# Estimates from a network trained on simulations for materials that may not exist

Calculations on N_Se in bismuth(III) selenide (C2/m) (in the growth that favours it most) with ML-r2SCAN+rVV10 with HSE06 band edges (remark: further charges may be stable) yield a defect formation energy at mid-gap of 3.2 eV.
With an ML model of a learned potential, we obtain for non-crystalline Si₃₃.₅Sc₄.₁O₄₀.₅N₂₁.₈ a ρ_mass of 2.7 g/cc.
Calculations on Y3MnMoRh2Au3 (P3m1) with ML-r²SCAN yield a formation enthalpy of -0.6 eV atom⁻¹.
With ML-r2SCAN+rVV10, we obtain for the (110) face of PdS(PS₄) (Pnma) an ionisation energy of 5.5 eV.
Calculations on amorphous Ge44S45Te11 with ML-r²SCAN (remark: a learned potential made the glass) yield a dielectric constant κ (static) of 16.
Calculations on the Al₀.₀₆₂₅Ga₀.₉₃₇₅As₀.₅₆₂₅Sb₀.₄₃₇₅–Al₀.₃₇₅Ga₀.₆₂₅As heterointerface, strained to Ge (110) with ML-HSE06 with spin–orbit coupling (remark: this method failed a lab check) yield an electron barrier from Al₀.₀₆₂₅Ga₀.₉₃₇₅As₀.₅₆₂₅Sb₀.₄₃₇₅ into Al₀.₃₇₅Ga₀.₆₂₅As of 0.2 eV.
Calculations on 4H-SiC with an amorphous La₀.₉Ba₀.₁O₁.₄₅ overlayer with ML-r2SCAN with hybrid band edges (remark: a learned potential made the glass; this method failed a lab check) yield an electron tunneling barrier of 0.0 eV.
Calculations on a largely disordered Ni₃Zr/amorphous ZrO₂ gate stack with ML-r²SCAN (remark: a learned potential made the glass) yield an unrelaxed work of separation of 3.7 J/m².